Learned estimates of DFT results for known or invented materials (not first-principles results)

Compound, Theory, Interfacial energy [J m-2]
HfSi on a Ga2AsSb(110) substrate, ML-r2SCAN, 1.04
Ti5Sn3 on a 4H-SiC(000-1) substrate, ML-r2SCAN, 1.39
CoSn2 on a Ge(111) substrate, ML-r2SCAN, 0.59
ScB12 on a CdSe(000-1) substrate, ML-r2SCAN, 1.29
Y on O-terminated diamond(001), ML-r2SCAN, -7.06
PdCu3 on an AlAs(110) substrate, ML-r2SCAN, 0.72
Mg2La on Ge(001), ML-r2SCAN, -1.14
ErAu2 on a CdSe(000-1) substrate, ML-r2SCAN, -0.36
AuGa2 on a GaSb(100) substrate, ML-r2SCAN, 0.59
HfRh3 on a BeTe(001) substrate, ML-r2SCAN, 0.59
YAu on AlGaAs2(001), ML-r2SCAN, -0.39
Mo3P on a 6H-SiC(000-1) substrate, ML-r2SCAN, 1.89